Ba2PtCu3Ga4 (space group P-4m2, #115) was studied in ML-r2SCAN meta-GGA, where its interband ε2 (2 eV) equals 14.
Sc3IrGa3In2 (space group P-62m) was studied in ML-r2SCAN meta-GGA, where its interband ε2 (2 eV) equals 21.
Zr2Ni3PAl2 (space group P3m1, #156) was studied in ML-r2SCAN meta-GGA, where its interband ε2 (2 eV) equals 17.
Mo3Sc3Al2 (space group Fm-3, #202) was studied in ML-r2SCAN meta-GGA, where its interband ε2 (2 eV) equals 26.
Sr2Pd4Zn3 (space group Cmce, #64) was studied in ML-r2SCAN meta-GGA, where its interband ε2 (2 eV) equals 14.
Dy2Pt2Zn15 (space group R-3m, #166) was studied in ML-r2SCAN meta-GGA, where its interband ε2 (2 eV) equals 15.
Within ML-r2SCAN meta-GGA, Ta3Ti2Mo2 (space group R-3m) is found to have an interband ε2 (2 eV) of 21.
RuSn2Ga4 (space group I4/mmm, #139) was studied in ML-r2SCAN meta-GGA, where its interband ε2 (2 eV) equals 22.
BaZnGa2Ge (space group Imm2) was studied in ML-r2SCAN meta-GGA, where its interband ε2 (2 eV) equals 25.
Within ML-r2SCAN meta-GGA, CaSc3Ni8 (space group P3m1, #156) is found to have an interband ε2 (2 eV) of 20.
CuIn3Mg8 (space group Fmmm) was studied in ML-r2SCAN meta-GGA, where its interband ε2 (2 eV) equals 20.
Within ML-r2SCAN meta-GGA, ZrRh4Pd (space group F-43m, #216) is found to have an interband ε2 (2 eV) of 26.